Task: estimate the ML-r²SCAN result for the (20-1) face of BaSrCoN2 (C2/m, no. 12).
Answer: surface energy 0.49 J/m2

Q: What does ML-HSE06 give for KPb2MgZnV3O12 (I41/a, no. 88)?
A: The estimated band gap is 4.05 eV.

Q: What does ML-r²SCAN give for ordered Sc1.5Al0.5N (P63/mmc, no. 194)?
A: The plasma frequency is 3.93 eV.

Q: What does ML-r²SCAN+rVV10 give for the cubic GeTe(111)/Mg3Sb2(10-11) interface (remark: this method failed a lab check)?
A: The work of separation is 0.64 J/m².

Task: estimate the ML-r²SCAN+rVV10 result for the (010) face of TlEr2GaSe4 (I222, no. 23) (remark: 4f levels left out).
Answer: ionization energy 5.16 eV

Q: What does ML-r²SCAN give for Mg2TiSn3 (P4/mmm, no. 123)?
A: The plasma frequency is 5.34 eV.

Task: estimate the ML-r²SCAN result for Li3Ra2Hf6O6N6F (P63/m, no. 176) (T = 300 K).
Answer: isotopically pure lattice thermal conductivity 4.4 W/(m K)

Task: estimate the ML-r²SCAN result for Zn3InAlN4 (P63mc, no. 186).
Answer: shear modulus 74 GPa